{"formula": "orthorhombic Zr6CoTl2", "sg": "Amm2", "xc": "ML-r²SCAN", "interband ε2 (5 eV)": 8.9}
{"formula": "Mg8Sc4AgSn4Rh3", "sg": "P3m1", "xc": "ML-r²SCAN", "interband ε2 (5 eV)": 7.66}
{"formula": "tetragonal LaRh2IrB", "sg": "P4/mmm", "xc": "ML-r²SCAN", "interband ε2 (5 eV)": 10.8}
{"formula": "GaAgZr4", "sg": "F-43m", "xc": "ML-r²SCAN", "interband ε2 (5 eV)": 7.83}
{"formula": "monoclinic PdPt5Al4", "sg": "C2/m", "xc": "ML-r²SCAN", "interband ε2 (5 eV)": 6.57}
{"formula": "tetragonal MgNbZn6", "sg": "P4/mmm", "xc": "ML-r²SCAN", "interband ε2 (5 eV)": 7.32}
{"formula": "monoclinic Mg2Zn2Ga3", "sg": "C2/m", "xc": "ML-r²SCAN", "interband ε2 (5 eV)": 2.10}
{"formula": "monoclinic Hg8IrAg2", "sg": "C2/m", "xc": "ML-r²SCAN", "interband ε2 (5 eV)": 3.78}